Neural-network predictions (not first-principles results)

Hg3Ag2Bi (Pmmn) was studied in ML-r2SCAN meta-GGA, where its Drude plasma frequency equals 5.25 eV.

Interstitial Rb in KRbBa2As2 (P-6m2) was studied in ML-r2SCAN+rVV10 with HSE06 band edges (remark: further charges may be stable), where its charge-state transition level (+1/0) referenced to the VBM equals 1.13 eV.

Within ML-DFT (PBEsol), SrRhPF (P4/nmm, No. 129) is found to have an intrinsic resistivity at 300 K of 33.3 micro-ohm cm.

Within ML-r2SCAN with hybrid band edges, PO₀.₉₁N₀.₃₉ deposited on GaN (remark: a learned potential made the glass; this method failed a lab check) is found to have a barrier height for electrons going from GaN to P₁O₀.₉₁N₀.₃₉ of 4.25 eV.

LaPb₃ on H-terminated diamond(100) was studied in ML-r2SCAN meta-GGA, where its specific interface energy γi equals 0.68 J/m2.

Within ML-r2SCAN with HSE06's shift, melt-quenched amorphous Se₀.₅₆Ga₀.₂₃Ge₀.₂₁ (remark: a learned potential made the glass; this method failed a lab check) is found to have a predicted Tauc gap of 1.37 eV.

amorphous Hf44Al36Si20 oxide was studied in ML-r2SCAN with HSE06's shift (remark: a learned potential made the glass; this method failed a lab check), where its predicted Tauc gap equals 5.86 eV.

A (130)-oriented surface of gold antimonide Au₇Sb₃ (Immm, No. 71) was studied in ML-r2SCAN meta-GGA, where its E_vac − EF equals 4.70 eV.